Estimated by a model fitted to DFT

formula  method  work of separation [J/m²]
Cmcm TaB(010)/P-3m1 PtSe2(0001) stack  ML-r2SCAN+rVV10  2.87